Estimates, from a fitted model

Columns: ML-estimated static dielectric constant; ML-estimated hardness [gigapascals]
Ge4 Hf9 Nd2 O29: 17.3, 11.9
Tm3BWO9: 15.3, 9.3
SmSiTaO6: 24.3, 8.6
tetragonal B1 Ba1 La1 S5 Sr1 (#100): 14.8, 2.95
Ca2 Co2 O13 V2 Zn3: 11.2, 6.7
NaVCoO4: 9.4, 5.4
La0.7Al0.3Pb6FO7: 31.4, 2.69
La1 Nb3 O12 Pd3: 30.4, 8.5